Estimates, from a fitted model

ML-estimated surface electron affinity [electronvolts]:
BaCu2GeTe4 is 4.1
OS is 3.6
CGeH6NBr3 is 3.3
Cs9Cd7Br2Cl21 is 3.3
H8Ga2AuS2ClN4 (C2/c, No. 15) is 3.8
Li0.2Ca0.8Ge1.82Ga0.18N3 is 2.6
PdSe1.7S0.3 is 4.6
Ba3Fe5F18 is 3.6